Estimates, from a fitted model

# ML-estimated forbidden gap [electronvolts]; ML-estimated heat conductivity [W/(cm K)]; ML-estimated volume per atom [Å³ per atom]; ML-estimated linear expansion coefficient [10⁻⁶/K]; ML-estimated Young modulus [gigapascals]
Cl₅CsHg₂: 3.8 0.0037 30.5 34.0 19
KCd₄As₂.₂₅Sb₀.₇₅: 0.35 0.011 27.0 22.2 37
Rb2Ni3O4: 2.1 0.033 16.05 18.9 57
Zr0.2Hf0.8Se2: 1.0 0.037 24.9 13.0 56
Nb₂O₈ScYb: 4.5 0.034 11.73 6.2 190
Ba0.5Sr0.5Cs2GeSe2S2: 3.0 0.0053 33.1 24.0 27
GeTe₃Zr: 0.42 0.011 29.3 12.4 45
In₃₂S₂₁Ti₆: 0.8 0.020 23.1 17.0 58
RbMg(BO2)3: 6.9 0.029 12.07 16.1 78
Al₃Se₄: 3.0 0.020 24.7 11.0 51
CPtTe: 0.8 0.10 18.30 8.5 150
Zn₀.₁₅Mg₀.₈₅Te: 3.1 0.033 32.2 5.5 35
P7H4Ru3NO24: 1.9 0.035 12.30 14.2 58
Br₂O₁₁Sb₈: 2.9 0.015 18.66 17.1 46
AsBFH₄NS₄: 3.0 0.013 14.88 24.0 20
Ge₀.₉Si₀.₁Se: 1.3 0.012 24.0 14.3 42